TlGe2H3O3 in bilayer form / ML-r2SCAN+rVV10 (remark: this method failed a lab check) / work of adhesion: 0.293 J/m^2
amorphous Hf0.86Nb0.14O2.07 / ML-r2SCAN with HSE06's shift (remark: a learned potential made the glass; this method failed a lab check) / estimated Tauc gap: 4.44 eV